# ML estimates for real and hypothetical materials

ML-r2SCAN+rVV10 predicts that Se5 Y2 Zr1 [Pnma, no. 62] has an effective mass of electrons of 0.82 m_e.
ML-DFT (r2SCAN) gives H1 I1 Mg2 O1 [P2<sub>1</sub>/m, no. 11] an effective mass of electrons of 0.47 m_e.
ML-DFT (r2SCAN) predicts that Ba4 Ca1 O10 Pb4 Sr1 [P-1, no. 2] has an effective mass of electrons of 0.67 m_e.
ML-r2SCAN+rVV10 gives C<sub>32</sub>H<sub>32</sub>N<sub>2</sub>S<sub>4</sub>Co [C2, no. 5] an effective mass of electrons of 15.0 m_e.
ML-DFT (r2SCAN) gives As3 Cl4 Mg12 Na1 S6 [P3m1, no. 156] an effective mass of electrons of 0.37 m_e.
ML-r2SCAN+rVV10 gives Tl2NpI4Cl2 [C2/m] an effective mass of electrons of 10.3 m_e.
ML-r2SCAN+rVV10 predicts that La1 Sc2 Te6 Y1 [Pnma, no. 62] has an effective mass of electrons of 0.87 m_e.
ML-r2SCAN+rVV10 gives C6H13InS3 [P1] an effective mass of electrons of 1.90 m_e.
ML-DFT (r2SCAN) gives Cs1 F6 Li1 Mg1 Rb2 [C2/m, no. 12] an effective mass of electrons of 0.52 m_e.
ML-DFT (r2SCAN) predicts that F5 O2 Sn2 V1 [P-1, no. 2] has an effective mass of electrons of 8.4 m_e.
ML-r2SCAN+rVV10 gives Sr2ErAgSe4 [P2/m] an effective mass of electrons of 0.45 m_e.
ML-r2SCAN+rVV10 gives KRbNa2S2 [P4mm] an effective mass of electrons of 0.32 m_e.
ML-r2SCAN+rVV10 gives LaCuCdAs2 [Pmm2] an effective mass of electrons of 0.40 m_e.
ML-r2SCAN+rVV10 gives Cl4 I3 N1 [Pnma, no. 62] an effective mass of electrons of 1.56 m_e.
ML-DFT (r2SCAN) predicts that N2 Sc1 Sr1 [P2<sub>1</sub>/c, no. 14] has an effective mass of electrons of 1.54 m_e.
ML-r2SCAN+rVV10 gives Ba1 Bi3 Na3 Sr2 [Amm2, no. 38] an effective mass of electrons of 0.133 m_e.